ML-r2SCAN+rVV10 predicts that the MoN(0001)–Cr(110) interface (remark: this method failed a lab check) has a work of separation of 4.6 J/m². ML-r2SCAN+rVV10 predicts that the Ti-terminated CaTiO₃(010)–Ta(110) interface (remark: this method failed a lab check) has a work of separation of 2.6 J/m².